Surrogate-model predictions

monoclinic HfO2 [P21/c], interstitial C next to interstitial F / surrogate HSE / pair binding energy (C_i^• + F_i′ ⇌ (C_i–F_i)^×, > 0 is attractive) 0.97 eV